Output of a DFT surrogate for possibly hypothetical materials (not calculations)

amorphous Si57Sc25Mg18 oxynitride with 8% N; an ML model of a learned potential; mass per unit volume: 2.79 g/cm³
film of rhombohedral CaCN2 (01-12) on α-SnWO4 (010); ML-r²SCAN+rVV10 (remark: this method failed a lab check); separation work: 0.41 J m-2
β-Al0.25In0.25Ga1.5O3/β-(Al0.75Ga0.25)2O3 heterostructure, strained to β-Ga2O3 (010); an ML model of a dielectric-dependent hybrid + SOC (remark: this method failed a lab check); conduction band step from β-Al0.25In0.25Ga1.5O3 to β-Al1.5Ga0.5O3: 1.47 eV
ScB3C3 (P-62m); ML-DFT-r2SCAN (remark: without LO-TO splitting); highest phonon wavenumber at q = 0 (without LO–TO splitting): 1394 cm⁻¹